Surrogate-model predictions

With estimated HSE06, we obtain for a Zn_Ge substitution beside C substituting for Ge in α-quartz GeO2 a pair binding energy (C_Ge(0) + Zn_Ge(0) → C_Ge–Zn_Ge(0)) of 0.98 eV.
Calculations on a manganese atom occupying an aluminum site next to a nitrogen atom at an interstitial site in 2H-AlN with surrogate HSE06 yield a binding energy (positive if they attract) (Mn_Al(0) + N_i(0) → Mn_Al–N_i(0)) of 1.7 eV.
With surrogate HSE06, we obtain for the Li_Zr-Mn_i complex in monoclinic ZrO2 a binding energy at E_F = mid-gap of 2.77 eV.
With ML-predicted HSE06, we obtain for an As atom occupying an O site beside Al on the Hf site in monoclinic HfO2 a complex binding energy for total charge -2 of 0.72 eV.
Calculations on Hf occupying one Al site as a nearest neighbour of a single Ca atom replacing Al in α-Al2O3 [R-3c] with estimated HSE06 (remark: shallow levels aren't counted) yield a position of the +1/0 level above the VBM of 0.67 eV.
Calculations on the V_C-K_i pair in 4H-SiC with estimated HSE06 (remark: shallow levels aren't counted) yield a thermodynamic +3/+2 level above the valence band of 0.84 eV.
With surrogate HSE06, we obtain for Ti substituting for Ga next to interstitial Cr in β-Ga2O3 [C2/m] (remark: shallow levels aren't counted) a +4/+3 level, VBM-referenced of 0.98 eV.
With ML-predicted HSE06, we obtain for Ag on Zn's site next to B on Zn's site in wurtzite ZnO (remark: shallow levels aren't counted) a distance of the +1/0 level below the conduction band of 1.69 eV.
Calculations on F atom at an interstitial site in the +1 charge state in rutile TiO2 with ML-estimated HSE06 yield a long-range migration barrier of 1.99 eV.
With surrogate HSE06, we obtain for Sc on Ga's site next to interstitial Mn in wurtzite GaN (remark: shallow levels aren't counted) a +3/+2 charge-state transition energy above the VBM of 0.6 eV.
Calculations on the Sc_La-V_O pair in hexagonal La2O3 with ML-predicted HSE06 yield a binding energy, neutral complex from neutral partners of 0.12 eV.
With ML-estimated HSE06, we obtain for a complex of Mg occupying one Hf site and the Be_Hf substitutional defect at nearest-neighbour separation in HfSiO4 [I41/amd] (remark: shallow levels aren't counted) a -3/-4 ionization level above the VBM of 2.38 eV.
With ML-estimated HSE06, we obtain for a complex of N at a Si site and a Li_i interstitial in c-Si a pair binding energy (N_Si(0) + Li_i(+1) → N_Si–Li_i(+1)) of 0.31 eV.
With surrogate HSE06, we obtain for a complex of Sc at an In site and a Sc_In substitution in bixbyite In2O3 [Ia-3] a binding energy (positive if they attract) (Fermi level at the host's own trapped hole's level) of 0 eV.
Calculations on the B_Ge-S_Ge pair in zinc-blende SiGe (an ordered alloy) with ML-estimated HSE06 yield a binding energy of the pair in charge state 0 of 0.28 eV.
With ML-estimated HSE06, we obtain for the Ga_Si-Sc_Si complex in α-quartz SiO2 a binding energy (positive if they attract) (Fermi level at the valence band's top) of 0.88 eV.